Estimates, from a fitted model

For each compound: ML-estimated formation enthalpy [eV/at.]; ML-estimated Young's modulus [GPa]
ZrNaAlH2O5 = -2.65, 137
LiAlAg2F6 = -2.66, 75
Ti0.95Zr0.05B1.97 = -1.10, 565
Ag3BiSe4 = -0.18, 34.8
NaCdCl3 (Pnma) = -1.65, 28.4
B3TeO8 (Pca21) = -2.03, 164
AsF2 = -1.85, 22.2
BiSeCl = -0.67, 32.3
Cs8Na3Sb3Br2Cl18 = -1.77, 20.9
Co2Ru = 0.06, 304
Mg2Nb = 0.02, 103
Na3AlN2 = -0.61, 91
ZnAu2 = -0.18, 76
Ti23N6 = -0.86, 227
TaS (Fm-3m) = -0.81, 224
CsSeF5 = -2.19, 15.6